formula  space group  system  method  remark  result
tetragonal Mn$_{2}$O$_{8}$SrTa$_{2}$  I4$_{1}$cd  -  ML-r2SCAN+U  -  shear modulus 62 GPa
monolayer α-In2Se3 (tetrahedral In down) on graphite  -  -  ML-r2SCAN+rVV10 with HSE06 band edges  this method failed a lab check  electron barrier 0.54 eV
orthorhombic AlBa$_{2}$SbSe$_{5}$  Cmc2$_{1}$  aluminum vacancy (VAl)  ML-HSE06  further charges may be stable  transition level above valence band (0/-1) 0.38 eV
cubic O$_{16}$Si$_{5}$Tl$_{12}$  I$\bar{4}$3m  -  ML-HSE06  -  electronic permittivity 4.45